Surrogate-model predictions for known or invented materials

Co (I-43m, No. 217), single copper impurity atom / ML-r²SCAN / heat of solution from its element: 0.36 eV